Estimates for ideal, clean interfaces

Within ML-predicted r²SCAN+rVV10, Fm-3m Ir(100) on Pa-3 PtAs2(100) (remark: this method failed a lab check: work of separation) is found to have an interface separation energy of 3.43 J/m2.

Within ML-predicted r²SCAN+rVV10, an YH$_2$ (110)/InF$_3$ (01$\bar{1}$2) stack (remark: this method failed a lab check: work of separation) is found to have an interface separation energy of 3.26 J/m2.

Within ML-predicted r²SCAN+rVV10, a RuO$_2$ (100)/Li (110) stack is found to have an interface separation energy of 3.51 J/m2.

Within ML-predicted r²SCAN+rVV10, a RhSi (111)/ε-GaSe (0001) stack (remark: this method failed a lab check: work of separation) is found to have an interface separation energy of 1.28 J/m2.

Within ML-predicted r²SCAN+rVV10, a Mo$_2$C (010)/RuAl (110) stack is found to have an interface separation energy of 4.45 J/m2.

I4/mcm Mo5Si3(110) on Pm-3m HfRu(100) was studied in ML-predicted r²SCAN+rVV10, where its interface separation energy equals 4.6 J/m2.

Pm-3m NiAl(111) on Fm-3m Ca(111) was studied in ML-predicted r²SCAN+rVV10, where its interface separation energy equals 2.86 J/m2.

Within ML-predicted r²SCAN+rVV10, Al(111) on MgF2(101) (rutile structure) (remark: this method failed a lab check: a work of adhesion's change between two substrates) is found to have a work of interfacial separation per unit area of 0.33 J/m2.

Within ML-predicted r²SCAN+rVV10, a TbMg (100)/ZnO (11$\bar{2}$0) stack (remark: this method failed a lab check: work of separation) is found to have an interface separation energy of 3.39 J/m2.

Within ML-predicted r²SCAN+rVV10, a CrSb (10$\bar{1}$0)/ZrRu (111) stack is found to have an interface separation energy of 3.14 J/m2.

a Zn$_2$SnO$_4$ (010) [spinel (110)]/CuAlTe$_2$ (110) stack was studied in ML-predicted r²SCAN+rVV10, where its interface separation energy equals 1.56 J/m2.

an Au (110)/LaNi$_2$ (110) stack was studied in ML-predicted r²SCAN+rVV10, where its interface separation energy equals 3.3 J/m2.